Surrogate-model predictions

estimated HSE06 gives La on Al's site next to Li on Al's site in alpha-Al2O3 (R-3c) (remark: shallow levels aren't counted) an ε(+/0) − Ev of 0.96 eV. ML-HSE06 predicts that Be_Si–Ag_Si in Si (elemental silicon) (remark: shallow levels aren't counted) has an ε(-/2-) − Ev of 0.96 eV. ML-predicted HSE06 gives Ba on Ga's site next to interstitial Cr in β-Ga2O3 (C2/m) (remark: shallow levels aren't counted) an ε(3+/2+) − Ev of 0.39 eV. ML-predicted HSE06 gives Hᵢ–Sn_Hf in monoclinic hafnium dioxide (remark: shallow levels aren't counted) an ε(-/3-) − Ev of 4.81 eV. estimated HSE06 gives Te on O's site next to interstitial Co in hexagonal La2O3 (P-3m1) (remark: shallow levels aren't counted) an acceptor ionization energy (0/-) of 4.58 eV. estimated HSE06 predicts that Oᵢ–Cuᵢ in α-quartz silicon dioxide (P3₂21, trigonal) (remark: shallow levels aren't counted) has an acceptor ionization energy (0/-) of 3.94 eV. surrogate HSE06 predicts that Feᵢ–Crᵢ in 4H-carborundum (remark: shallow levels aren't counted) has an ε(3+/2+) − Ev of 0.24 eV. surrogate HSE06 gives Beᵢ–Nb_Al in AlN (aluminium nitride) (remark: shallow levels aren't counted) an ε(4+/3+) − Ev of 2.07 eV.